# Machine-learning estimates

* 1L GeS supported on Cu₃Au (111): ML-r2SCAN+rVV10 with HSE06 band edges (remark: this method failed a lab check) electron barrier height 1.06 eV
* rhombohedral Ti₂O₃ (011̄2) on top of tetragonal BiOF (001): ML-r2SCAN+rVV10 with HSE06 band edges (remark: this method failed a lab check) electron barrier height -0.10 eV